Approximate values from a learned model for known or invented materials (not simulated directly).

When P41212 SiO2(101) on top of R3m Sb2TeSe2(0001) is calculated with ML-r2SCAN+rVV10 with HSE06 band edges, the valence band lineup (SiO2 measured from Sb2TeSe2) is -3.8 eV. When the rhombohedral S3TeZn4 (0001) surface (space group R-3m) is calculated with ML-r2SCAN+rVV10, the surface energy γ is 0.3 J/m². When monoclinic As2BaFeO7 (space group P21/c) is calculated with ML-r2SCAN+U, the bulk modulus K is 61 GPa. We ran ML-r2SCAN with HSE06 band edges on a vanadium vacancy (Vac_{V}) in orthorhombic ErO4V (space group Cmcm) (remark: further charges may be stable; 4f levels left out) and found that its donor level (+1/0) above E_v is 2.2 eV.